Machine-learning estimates, not calculations

ML-estimated r²SCAN+rVV10 predicts that R-3m KLuS2(10-14) on Fm-3m Rb2S(110) has an interfacial work of separation of 0.4 J/m². ML-estimated r²SCAN+rVV10 predicts that AlB2-type YSi$_{2}$(11$\bar{2}$0) deposited on hexagonal Be(0001) has an interfacial work of separation of 1.87 J/m². ML-estimated r²SCAN+rVV10 gives hexagonal MoN(10$\bar{1}$1) deposited on hexagonal WC(10$\bar{1}$1) an interfacial work of separation of 6.11 J/m². ML-estimated r²SCAN+rVV10 predicts that R-3m Bi3Se4(0001) on Pm-3m HfIr3(111) has an interfacial work of separation of 2.2 J/m². ML-estimated r²SCAN+rVV10 predicts that scheelite-type HfGeO$_{4}$(001) deposited on tetragonal HfO$_{2}$(001) has an interfacial work of separation of 3.71 J/m². ML-estimated r²SCAN+rVV10 predicts that the TiN(001)/SiO$_{2}$(100) (rutile type) interface (remark: this method failed a lab check: a work of adhesion's change between two substrates) has an interfacial work of separation of 0.58 J/m². ML-estimated r²SCAN+rVV10 gives tetragonal AlInP$_{2}$(112) [zincblende (110)] deposited on cubic ScPtSb(110) an interfacial work of separation of 1.35 J/m². ML-estimated r²SCAN+rVV10 gives Fm-3m Al(100) on Fm-3m BaO(100) (remark: this method failed a lab check: work of separation) an interfacial work of separation of 1.01 J/m². ML-estimated r²SCAN+rVV10 gives hexagonal ScB$_{2}$(11$\bar{2}$0) deposited on tetragonal LaOF(101) (remark: this method failed a lab check: work of separation) an interfacial work of separation of 1.37 J/m². ML-estimated r²SCAN+rVV10 predicts that orthorhombic SrSn(111) deposited on orthorhombic Pt$_{2}$Ge$_{3}$(100) has an interfacial work of separation of 2.12 J/m². ML-estimated r²SCAN+rVV10 gives cubic Cs$_{2}$TeBr$_{6}$(100) deposited on cubic CaO(100) an interfacial work of separation of 0.15 J/m². ML-estimated r²SCAN+rVV10 predicts that orthorhombic ThS$_{2}$(011) deposited on tetragonal TeO$_{2}$(100) has an interfacial work of separation of 1.07 J/m². ML-estimated r²SCAN+rVV10 predicts that the Na(110)/TaN-terminated ε-Fe2N-type Ta$_{2}$N($\bar{1}$2$\bar{1}$1) interface (remark: this method has passed no lab check, and failed one on pairs that react) has an interfacial work of separation of 1.21 J/m². ML-estimated r²SCAN+rVV10 gives Cmcm FeAl6(001) on Pm-3m NdZn(110) an interfacial work of separation of 2.36 J/m². ML-estimated r²SCAN+rVV10 gives δ-NbN(100) deposited on rhombohedral LaCuO$_{3}$(10$\bar{1}$4) an interfacial work of separation of 4.42 J/m². ML-estimated r²SCAN+rVV10 gives the Y(0001)/rutile-type MgF$_{2}$(110) interface (remark: this method failed a lab check: a work of adhesion's change between two substrates) an interfacial work of separation of 0.96 J/m². ML-estimated r²SCAN+rVV10 predicts that CuPd(110) on PbO(001) (litharge structure) (remark: this method failed a lab check: a work of adhesion's change between two substrates) has an interfacial work of separation of 1.14 J/m². ML-estimated r²SCAN+rVV10 gives R-3m PtTe(0001) on I4/mmm Sr4As2O(001) (remark: this method failed a lab check: work of separation) an interfacial work of separation of 0.75 J/m². ML-estimated r²SCAN+rVV10 predicts that Mo(110) on ZnTiO3(0001) (ilmenite structure) (remark: this method failed a lab check: a work of adhesion's change between two substrates) has an interfacial work of separation of 1.6 J/m². ML-estimated r²SCAN+rVV10 gives B2 ErMg(100) deposited on rhombohedral Ge$_{4}$As$_{2}$Te$_{7}$(0001) (remark: this method failed a lab check: work of separation) an interfacial work of separation of 2.7 J/m². ML-estimated r²SCAN+rVV10 gives cubic ScAl$_{3}$(110) deposited on cubic CoGa(110) an interfacial work of separation of 3.3 J/m². ML-estimated r²SCAN+rVV10 gives P63/mmc BN(0001) on I-42d SiO2(101) an interfacial work of separation of 0.19 J/m². ML-estimated r²SCAN+rVV10 gives Pnma CoB(210) on Fd-3m Ge(100) (remark: this method failed a lab check: work of separation) an interfacial work of separation of 2.73 J/m². ML-estimated r²SCAN+rVV10 gives hexagonal Ti(0001) deposited on TiO$_{2}$(100) (P4$_{2}$/mnm) (remark: this method failed a lab check: work of separation) an interfacial work of separation of 3.63 J/m². ML-estimated r²SCAN+rVV10 predicts that Pnnm CaBr2(110) on P42/mnm SnO2(100) has an interfacial work of separation of 0.77 J/m². ML-estimated r²SCAN+rVV10 gives R-3m Bi(0001) on Pnma ZrPtGe(100) an interfacial work of separation of 2.12 J/m². ML-estimated r²SCAN+rVV10 predicts that cubic Mo$_{3}$Ga(110) deposited on hexagonal NbN(10$\bar{1}$0) has an interfacial work of separation of 3.46 J/m². ML-estimated r²SCAN+rVV10 predicts that Fm-3m Pd(110) on Fd-3m Bi2Sn2O7(110) (remark: this method failed a lab check: work of separation) has an interfacial work of separation of 0.98 J/m². ML-estimated r²SCAN+rVV10 gives body-centered tetragonal In(001) deposited on orthorhombic As$_{2}$SO$_{6}$(001) (remark: this method failed a lab check: work of separation) an interfacial work of separation of 0.32 J/m². ML-estimated r²SCAN+rVV10 gives tetragonal Sr$_{2}$Nb$_{5}$O$_{9}$(001) deposited on hexagonal CdS(10$\bar{1}$0) (remark: this method failed a lab check: work of separation) an interfacial work of separation of 1.05 J/m². ML-estimated r²SCAN+rVV10 gives B2 TiTc(111) deposited on rock-salt MgO(100) (remark: this method failed a lab check: work of separation) an interfacial work of separation of 1.12 J/m². ML-estimated r²SCAN+rVV10 gives the Bi(0001)/ζ-Fe2N-type V$_{2}$C(111) interface (remark: this method has passed no lab check, and failed one on pairs that react) an interfacial work of separation of 1.68 J/m².